Estimates, from a fitted model

# ML-estimated highest zone-center phonon frequency [cm-1]; ML-estimated thermal conductivity [W/(m K)]
LiFeSe2: 331 4.44
MgSiSb₂: 356 10.3
Cs₃In₂I₉: 169 0.343
Y0.97Bi0.03Al3B4O12: 1376 7.8
GeHfS₃: 364 1.94
La₃B₄: 706 15.0
Cs₂RuBr₆: 240 0.56
BaNiIrAu₂F₁₄: 673 1.14
Cs1.7Rb0.3SF6: 670 0.67
Mg₁.₉₄SiMn₀.₀₆: 298 4.55
TlFe₂Se₃: 286 2.04
AuSbSe: 200 1.22
Sm3Ni4Bi4: 188 8.1
Mg₄Ta₂Al₂Te₉Se₃: 383 0.85